formula; symmetry; method; remark; result
SrLa2Ag2; P4/mbm; ML-r²SCAN; -; volume-specific absorption cross-section σ_abs/V of a small sphere in H₂O (400–700 nm) 34.3 μm²/μm³
Sr9Nb7O24; R3; ML-r²SCAN; -; E 171 GPa
NaCoN2S6; P-1; ML-HSE; -; estimated minimum direct band gap 1.90 eV
Sc2InCu; I4/mmm; ML-r²SCAN; -; imaginary part of the interband dielectric function at 5 eV 9.9
CsHf2H9; P2/c; ML-r2SCAN+rVV10 shifted to the HSE06 gap; -; refractive index at 589 nm 2.13
RaSrAg2S2F2; P4mm; ML-r²SCAN; -; polaronic electron mass 0.53 m_0
Y2AlS; R-3m; ML-r2SCAN+rVV10; -; density of states at the Fermi level 0.416 per eV per atom
MgIn2SnN4; R3m; ML-r²SCAN; -; net magnetic moment μ 0.000 μ_B/atom
ScPtSn; P-62c; ML-r2SCAN+rVV10; -; product of resistivity and mean free path 39.5 ×10⁻¹⁶ Ω m²
SrZn(CO3)2; C2/c; ML-r²SCAN; -; mean atomic volume 11.7 Å^3/atom
CaMoYO6; P-31c; ML-r²SCAN; -; magnon bandwidth W 289 meV
PrLu3Al4O12; R-3m; ML-r²SCAN; 4f levels left out; r2SCAN band gap without spin-orbit coupling 5.21 eV